SiO₂–Ca₃Pt interface; ML-DFT (r2SCAN) (remark: a learned potential made the glass; this method failed a lab check); effective work function: 2.96 eV
amorphous gallium silicon tungsten oxide (Si/(Ga+Si+W) = 0.36, W/(Ga+Si+W) = 0.14); ML-DFT (r2SCAN) (remark: a learned potential made the glass); static dielectric constant: 6.98
Mg₂₄Zn₄V₃MoO₃₂ in No. 123; ML-r2SCAN+U; formation energy: -2.73 eV/atom
Lu₀.₆Al₀.₄O₁.₀₉N₀.₂₇ on GaN; ML-r2SCAN with hybrid band edges (remark: a learned potential made the glass; this method failed a lab check); electron barrier: 1.44 eV
C10H20N2O3 in P1; ML-DFT (r2SCAN); electronic permittivity: 2.38
MnV2N3 in Amm2, (010) surface; an ML model of the study of adsorption in HSE06 (starting from r2SCAN's structures); adsorption energy of OH by HSE06: -0.82 eV
(210)-oriented Dy₃Se₄ surface in No. 47; ML-r2SCAN+rVV10; work function: 3.31 eV
LuRh₂ in No. 194; ML-DFT (r2SCAN); plasma frequency: 3.32 eV